Estimated by a model fitted to DFT

β-Ga2O3 in C2/m, complex of Sr replacing a Ga atom and a H atom at an interstitial site by ML-estimated HSE06 (remark: shallow levels aren't counted) → transition level for +1/0 relative to the VBM 0.61 eV
h-BN in P63/mmc, La on B's site next to interstitial vanadium (V, which isn't a vacancy) by ML-predicted HSE06 (remark: shallow levels aren't counted) → trap level Et − Ev (+2/+1) 2.11 eV
monoclinic HfO2, Lu-on-Hf substitution paired with an empty Hf lattice site at nearest-neighbour distance by surrogate HSE06 (remark: shallow levels aren't counted) → thermodynamic 0/-1 level above the valence band 1.1 eV
theta-Al2O3 in C2/m, C_i defect and the Cr_i defect on neighbouring sites by ML-predicted HSE06 (remark: shallow levels aren't counted) → ε(+1/0) referenced to the valence band edge 3.88 eV
α-quartz SiO2 in P3221, Al_Si-V_Si pair by ML-predicted HSE06 (remark: shallow levels aren't counted) → thermodynamic charge transition level (-3/-4) from the valence band 6.11 eV
wurtzite GaN in P63mc, complex of C in place of one N atom and Zr on the Ga site by ML-estimated HSE06 (remark: shallow levels aren't counted) → ε(+1/0) above the valence band maximum 0.34 eV
4H-SiC, Ni_i defect and one Ge atom in place of a host Si atom on neighbouring sites by surrogate HSE06 (remark: shallow levels aren't counted) → 0/-1 thermodynamic level (from VBM) 3.01 eV
diamond, nearest-neighbour pair of substitutional O on the C site and Sc substituting for C by ML-predicted HSE06 (remark: shallow levels aren't counted) → thermodynamic +1/0 level above the valence band 1.48 eV
β-Si3N4 in P63/m, substitutional phosphorus on the nitrogen sublattice beside boron in place of one silicon atom by ML-predicted HSE06 (remark: shallow levels aren't counted) → location of ε(+2/+1) above the valence band edge 0.48 eV
hafnon, HfSiO4, first-neighbour pair formed by one Sb atom in place of a host Si atom and P occupying one Si site by ML-estimated HSE06 (remark: shallow levels aren't counted) → (-2/-4) level measured from the valence band maximum 6.7 eV
rutile GeO2, Lu_Ge-S_O complex by ML-predicted HSE06 (remark: shallow levels aren't counted) → +5/+3 ionization level above the VBM 0.7 eV
m-ZrO2, In_Zr-Sn_Zr complex by estimated HSE06 (remark: shallow levels aren't counted) → transition level above valence band (0/-1) 0.65 eV
bulk 2H-WS2, nearest-neighbor pair of a Ga_S substitution and a F atom occupying a S site by ML-HSE06 (remark: shallow levels aren't counted) → transition level above valence band (+1/0) 0.26 eV
zinc-blende InP in F-43m, nearest-neighbour pair of an extra O atom between lattice sites and the Ag_In substitutional defect by surrogate HSE06 (remark: shallow levels aren't counted) → ε(-1/-2) referenced to the valence band edge 0.7 eV
hexagonal La2O3 in P-3m1, Br_O-C_i pair by ML-estimated HSE06 (remark: shallow levels aren't counted) → thermodynamic charge transition level (-1/-3) from the valence band 4.86 eV
wurtzite ZnO, Be_i defect immediately neighbouring substitutional Mo on the Zn site by ML-predicted HSE06 (remark: shallow levels aren't counted) → transition level above valence band (+2/+1) 2.35 eV
wurtzite BeO in P63mc, Hf substituting for Be paired with the Re-on-Be substitution at nearest-neighbour distance by estimated HSE06 (remark: shallow levels aren't counted) → ε(-3/-4) − E_V 9.5 eV
crystalline InGaZnO4, with Ga and Zn ordered in rows, Hf on Zn's site next to Re on Zn's site by ML-HSE06 (remark: shallow levels aren't counted) → +4/+3 thermodynamic level (from VBM) 1.98 eV
bulk 2H-MoS2, Mo in place of one S atom next to a missing S atom by estimated HSE06 (remark: shallow levels aren't counted) → 0/-1 level, VBM-referenced 0.81 eV
rock-salt MgO, zirconium in place of one magnesium atom next to a vacant oxygen site by ML-HSE06 (remark: shallow levels aren't counted) → ε(+4/+3) − E_V 1.61 eV
HfZrO4 in Pc, Sr_Hf-Ti_Hf pair, an ordered alloy by ML-HSE06 (remark: shallow levels aren't counted) → -3/-4 charge-state transition energy above the VBM 5.45 eV
zinc-blende ZnS in F-43m, complex of an As_S substitution and an extra, interstitial F atom by ML-HSE06 (remark: shallow levels aren't counted) → location of ε(0/-1) above the valence band edge 1.42 eV
zinc-blende GaAs, nearest-neighbor pair of a Mn_i interstitial and oxygen on the arsenic site by estimated HSE06 (remark: shallow levels aren't counted) → +2/+1 ionization level above the VBM 0.26 eV
bulk 2H-WSe2, Mn atom at an interstitial site beside Si in place of one W atom by ML-predicted HSE06 (remark: shallow levels aren't counted) → location of ε(+1/0) above the valence band edge 0.91 eV